Rough figures, taken from calculations and perturbed at random.

The approximate r2SCAN value of the activation energy for diffusion for Ag migration by the vacancy mechanism in Ni (Fm-3m, fcc, on Ni's site, paired with a vacancy of Ni) is about 2.78 eV.
In the approximate r2SCAN+rVV10 with HSE06 band edges description of monolayer MoSTe stacked on monolayer MoSe$_2$, the E$_c$(MoSTe) - E$_c$(MoSe$_2$) is about 1.00 eV.
Estimated E$_v$(RuSb$_2$) - E$_v$(GaP) for an orthorhombic RuSb$_2$(110)/cubic GaP(110) heterostructure (approximate r2SCAN+rVV10 with HSE06 band edges): 0.63 eV.
For reference, the approximate HSE06 barrier to migration along the (1 0 0) plane for diffusion of interstitial N in monoclinic zirconia (q = -3) (remark: The r2SCAN search in 96 sites also met a path whose top is at only about 1.2 eV) is about 2.6 eV.
In the approximate HSE06 description of a P$_\text{Ge}$-H$_\text{i}$ pair in quartz-type germanium dioxide (remark: the host may rearrange around P_Ge–H_i(0)), the metastable (0/+) CTL above the VBM is about 3.44 eV.
Within approximate HSE06, the migration barrier in all three dimensions for diffusion of interstitial Ta in zinc-blende boron arsenide (q = 0, unpaired electrons: 1) comes to about 3.18 eV.
This section concerns diffusion of the Cu$_\text{Zn}$-V$_\text{Zn}$ complex in zinc-blende ZnSe (q = -2, unpaired electrons: 1), whose migration barrier in all three dimensions in approximate r2SCAN is about 1.74 eV.
For YIn3 on BAs(001) (remark: this method failed its lab check), we find the approximate r2SCAN with HSE06 band edges barrier height Φ$_{Bp}$ to be 0.8 eV.
This section concerns the Mg$_{0.125}$Cd$_{0.25}$Zn$_{0.625}$O/ZnO interface grown on ZnO(0001), whose E$_c$(ZnO) - E$_c$(Mg$_{0.125}$Cd$_{0.25}$Zn$_{0.625}$O) in approximate HSE06 + spin-orbit coupling is about 0.4 eV.
